These calculated values have been blurred a little, so none is exact

Al1 As1, Be replacing Al paired with Te replacing As by approximate HSE06 -> E_bind (positive if bound) for (Be(Al)-Te(As))^{×} formed from Be(Al)′ + Te(As)^{•} 0.83 eV